{"compound": "amorphous 31.8Y2O3·23.3La2O3·45SiO2", "method": "ML-r²SCAN+rVV10", "remark": "a learned potential made the glass", "Young's modulus [GPa]": 90}
{"compound": "amorphous Si30Se70", "method": "ML-r²SCAN+rVV10", "remark": "a learned potential made the glass", "Young's modulus [GPa]": 12}
{"compound": "amorphous Ge32Sb10Te38Se20", "method": "ML-r²SCAN+rVV10", "remark": "a learned potential made the glass", "Young's modulus [GPa]": 23}
{"compound": "amorphous As41Se49Te10", "method": "ML-r²SCAN+rVV10", "remark": "a learned potential made the glass", "Young's modulus [GPa]": 16}
{"compound": "amorphous Ga41Ge7S52", "method": "ML-r²SCAN+rVV10", "remark": "a learned potential made the glass", "Young's modulus [GPa]": 52}
{"compound": "amorphous (Ga2O3)0.726(In2O3)0.16(SnO2)0.113", "method": "ML-r²SCAN+rVV10", "remark": "a learned potential made the glass", "Young's modulus [GPa]": 120}
{"compound": "amorphous 71TiO2·16.8P2O5·12.3La2O3", "method": "ML-r²SCAN+rVV10", "remark": "a learned potential made the glass", "Young's modulus [GPa]": 85}
{"compound": "amorphous Sn49Si35Ga14Zn2 oxide", "method": "ML-r²SCAN+rVV10", "remark": "a learned potential made the glass", "Young's modulus [GPa]": 92}
{"compound": "amorphous Si0.56La0.31Al0.13O0.746N0.689", "method": "ML-r²SCAN+rVV10", "remark": "a learned potential made the glass", "Young's modulus [GPa]": 117}
{"compound": "amorphous Nb12Ge18Se70", "method": "ML-r²SCAN+rVV10", "remark": "a learned potential made the glass", "Young's modulus [GPa]": 17}
{"compound": "amorphous 72.4Ta2O5·17.2GeO2·10.3TiO2", "method": "ML-r²SCAN+rVV10", "remark": "a learned potential made the glass", "Young's modulus [GPa]": 91}
{"compound": "amorphous (SiO2)0.68(HfO2)0.32", "method": "ML-r²SCAN+rVV10", "remark": "a learned potential made the glass", "Young's modulus [GPa]": 74}
{"compound": "amorphous 52.3HfO2·16.3Al2O3·31.4SiO2", "method": "ML-r²SCAN+rVV10", "remark": "a learned potential made the glass", "Young's modulus [GPa]": 120}
{"compound": "amorphous 45.9In2O3·34.2P2O5·19.8SiO2", "method": "ML-r²SCAN+rVV10", "remark": "a learned potential made the glass", "Young's modulus [GPa]": 74}
{"compound": "amorphous Zr0.83Ba0.17O0.062N1.179", "method": "ML-r²SCAN+rVV10", "remark": "a learned potential made the glass", "Young's modulus [GPa]": 116}
{"compound": "Ni79Ge8Si13 glass", "method": "ML-r2SCAN", "remark": "a learned potential made the glass; the modulus is about 15% above a fully relaxed glass's", "Young's modulus [GPa]": 121}